Estimates, from a fitted model

Columns: ML-estimated bandgap [eV]; ML-estimated Debye temperature θ_D [kelvins]; ML-estimated formation enthalpy per atom [eV/atom]
BaGdCu0.25Te3Au0.75 is 1.21 169 -1.38
Ti2SbPSe5 is 0.64 220 -0.83
KRb2IBr2 is 5.96 131 -1.91
Cu2.05Mg0.98Sn0.99Se3.6Te0.4 is 1.16 233 -0.59
Ge0.1Pb0.9Se0.4S0.6 is 0.43 180 -0.48
GaTa4Se7.92Te0.08 (#216) is 0.09 222 -0.87
Lu6Sc8Ti3Zn3O30 is 3.79 478 -3.53
Pr4I3ClO4 is 4.53 216 -3.11
Rb3EuP0.1As1.9 is 0.80 140 -0.78
Ba0.15Mg0.85S is 3.95 402 -1.82
Na3Fe1.4Co0.6Se4 is 1.04 202 -0.86
AuP1.5Si0.5 is 1.03 268 -0.17
Nd6ReO12 is 1.63 385 -3.37
Al2BaSe4 is 4.19 226 -1.56
Ba2YAlBr5 is 1.55 170 -1.94
PSI2F6 is 3.21 136 -1.62
Dy2MoSe2.7Si0.3O12 is 3.37 329 -2.14
Li2MnSn3O8 is 2.74 467 -2.06
In0.3As0.7Se is 1.39 189 -0.28
KVCuO4 is 1.76 355 -2.00
Cs2PtCl5.4Br0.6 is 2.07 132 -1.46
K3VMo4O16 is 2.73 281 -2.15
Cd4P3 is 0.65 227 -0.22
K2In2GeSe6 is 2.30 164 -0.87